formula, symmetry, system, method, surface formation energy [J/m²]
ScVSbO₆, C2/c, (001)-oriented surface, ML-DFT (r2SCAN), 1.00
C₃H₁₉NNa₂O₁₂P₂, P1̄, (113)-oriented surface, ML-r2SCAN+rVV10, 0.38
Zr₉Re₄O₃, R3, (112̄0)-oriented surface, ML-DFT (r2SCAN), 1.95
Co₃Cu₁₂Sn₇Ge₆, P4/mmm, (100)-oriented surface, ML-DFT (r2SCAN), 0.82
MgPbBi₂, I4̄2d, (213)-oriented surface, ML-r2SCAN+rVV10, 0.43
Co24Al7As, Pm-3m, (111) surface, ML-DFT (r2SCAN), 2.14
RaSr₂P₃H₃, R3m, (0001)-oriented surface, ML-r2SCAN+rVV10, 0.38
In2MoSe9, P21/m, (310) surface, ML-r2SCAN+rVV10, 0.22
CaCu₆As₂, Cmcm, (010)-oriented surface, ML-DFT (r2SCAN), 0.88
Ba₂AgIn₂, C2/m, (010)-oriented surface, ML-DFT (r2SCAN), 0.56
SrMgSe₂, Pnma, (100)-oriented surface, ML-DFT (r2SCAN), 0.54
RuC (ruthenium carbide), Fm3̄m, (111)-oriented surface, ML-DFT-PBEsol, 2.29
ErTi2Co9, R-3m, (10-17) surface, ML-DFT (r2SCAN), 2.27
LiCaLaMoO₆, Pc, (010)-oriented surface, ML-DFT (r2SCAN), 0.84
Mg₄HgCu₁₁S₁₆, I4̄2m, (101)-oriented surface, ML-DFT (r2SCAN), 0.56
Pd₅HgSe, P4/mmm, (102)-oriented surface, ML-DFT (r2SCAN), 1.07